Machine-learning estimates, not calculations

1. NdRhO$_3$(100) on an AlGaN$_2$(100) [wurtzite (11-20)] substrate: ML-estimated r2SCAN+rVV10 work of separation 2.43 J/m²
2. TaSb$_2$(20$\bar{1}$) on a Rh(100) substrate: ML-estimated r2SCAN+rVV10 work of separation 3.3 J/m²
3. AgMg(110) on TiC(110) (rock salt structure): ML-estimated r2SCAN+rVV10 (remark: this method has passed no lab check, and failed one on pairs that react) work of separation 2.69 J/m²
4. W(110)/MoO$_2$(010): ML-estimated r2SCAN+rVV10 (remark: this method has passed no lab check, and failed one on pairs that react) work of separation 3.26 J/m²
5. Pm-3m NbIr3(100) on I-42d CuInTe2(001): ML-estimated r2SCAN+rVV10 (remark: this method failed a lab check: work of separation) work of separation 3.05 J/m²
6. P2/c ScTaO4(11-1) on I-42d MgGeP2(101): ML-estimated r2SCAN+rVV10 work of separation 0.99 J/m²
7. Pm-3m TbMg(100) on R-3m Bi(0001): ML-estimated r2SCAN+rVV10 work of separation 1.83 J/m²
8. P-31m Ta2N(0001) on Pm-3m LaPd3(111): ML-estimated r2SCAN+rVV10 work of separation 3.88 J/m²